Neural-network predictions for materials that may not exist:

IrMgF6 (R-3, no. 148) by ML-r2SCAN meta-GGA → cohesive energy with SOC 4.17 eV per atom
Pd4La2Si3Sb (P-4m2, no. 115) by ML-r2SCAN meta-GGA → cohesive energy with SOC 4.94 eV per atom
Y18Ge8Ru3Pt6 (P-4m2, no. 115) by ML-r2SCAN meta-GGA → cohesive energy with SOC 5.37 eV per atom
Hf2SiN4 (Cmcm, no. 63) by ML-r2SCAN meta-GGA → cohesive energy with SOC 6.74 eV per atom
AgCo2Y6 (Immm, no. 71) by ML-r2SCAN meta-GGA → cohesive energy with SOC 4.20 eV per atom
C14H23NO2 (P-1, no. 2) by ML-r²SCAN+rVV10 → cohesive energy with SOC 4.52 eV per atom
beryllium selenide (BeSe) (R-3m, no. 166) by ML-r²SCAN+rVV10 → cohesive energy with SOC 4.03 eV per atom
Ir4LuCa (F-43m, no. 216) by ML-r2SCAN meta-GGA → cohesive energy with SOC 6.00 eV per atom